Values estimated by a neural network for materials that may not exist:

ML-r2SCAN run on Au₂MnGa intermetallic in #139 finished: reflectivity at 633 nm = 65.5 %
ML-r2SCAN run on copper tin phosphide (CuSnP) in #187 finished: reflectivity at 633 nm = 63.7 %
ML-r2SCAN run on Y2Ga5 in Pmmn finished: reflectivity at 633 nm = 56.8 %
ML-r2SCAN run on LaMn₄Ta₈ intermetallic in #139 finished: reflectivity at 633 nm = 57.9 %
ML-r2SCAN run on BaSr₂Ga₉AgO₂ in #70 finished: reflectivity at 633 nm = 55.5 %
ML-r2SCAN run on ordered MnIn₀.₂₅Ga₀.₇₅ in #67 finished: reflectivity at 633 nm = 52.8 %
ML-r2SCAN run on Y₃NbPt₁₂ intermetallic in #123 finished: reflectivity at 633 nm = 57.9 %
ML-r2SCAN run on Ca₂PdGeP₂ in #69 finished: reflectivity at 633 nm = 36.2 %
ML-r2SCAN run on Mn2TiPt9 in P4/mmm finished: reflectivity at 633 nm = 61.0 %
ML-r2SCAN run on SrAg₂Ga₃ intermetallic in #191 finished: reflectivity at 633 nm = 69.3 %
ML-r2SCAN run on Sc₂Al₃Ga₅Rh₃ intermetallic in #187 finished: reflectivity at 633 nm = 52.8 %
ML-r2SCAN run on ZrCuIr₄Al₂ intermetallic in #166 finished: reflectivity at 633 nm = 50.4 %
ML-r2SCAN run on calcium lanthanum beryllium silicide (CaLa₂Be₃Si₆) in #89 finished: reflectivity at 633 nm = 50.0 %
ML-r2SCAN run on Hf6CoIn5 in Cmmm finished: reflectivity at 633 nm = 49.9 %
ML-r2SCAN run on Zr2Pt2Ga in C2/c finished: reflectivity at 633 nm = 56.0 %
ML-r2SCAN run on BaPtAg2Ge in I4mm finished: reflectivity at 633 nm = 50.9 %